# A fitted model's guesses for known or invented materials (not first-principles results)

Calculations on Ta0.7La0.3O2.2 in contact with InGaAs2 with ML-r2SCAN with hybrid band edges (remark: a learned potential made the glass; this method failed a lab check) yield an electron barrier height of 2.41 eV.

With ML-DD-RSH-CAM, we obtain for a Si-on-Cd antisite defect in Cd3Si3Te2As7 in I4/m (remark: further charges may be stable) a (0/+1) charge transition level above the VBM of 0.76 eV.

Calculations on PbTi2O5 in Pbam with ML-DFT (r2SCAN) yield an εs of 63.6.

Calculations on Nb3CrB7 in Cmcm with ML-DFT (r2SCAN) yield a formation enthalpy of -0.69 eV per atom.

Calculations on a (001)-oriented surface of LaTiPt in P4/nmm with ML-BEEF-vdW, on RPBE's structures yield a BEEF-vdW adsorption energy of CO of -1.76 eV.

Calculations on the GaAs–Si1−xSnx (x = 0.03125) heterointerface, strained to GaAs (001) with ML-HSE06 with spin–orbit coupling (remark: this method failed a lab check) yield a valence band offset (GaAs relative to Si0.96875Sn0.03125) of 0.04 eV.

Calculations on the calcium–bismuth anti-site defect pair in CaBi2O4 in Pna21 (charge: 0) with ML-DFT (r2SCAN) yield a formation energy of a close antisite pair of 0.77 eV.

Calculations on C18H12N4O4 in P-1 with ML-hybrid DFT (HSE06) yield an estimated band-gap energy of 2.88 eV.

With ML-r2SCAN+rVV10, we obtain for H18C28Se2ClO2F in P21 a hole effective mass of 6.8 m₀.

With ML-r2SCAN with hybrid band edges, we obtain for AlO1.29N0.14 in contact with Si (remark: a learned potential made the glass; this method failed a lab check) an electron barrier height of 1.41 eV.

Calculations on CdTi deposited on HfSiO4, interfacial oxygen 4.5 nm⁻² with ML-DFT (r2SCAN) (remark: a learned potential made the glass; this method failed a lab check) yield an effective work function of 4.12 eV.

With ML-hybrid DFT (HSE06), we obtain for ordered Cs0.5K0.125Rb0.375InS2 in P21/c an estimated band-gap energy of 3.14 eV.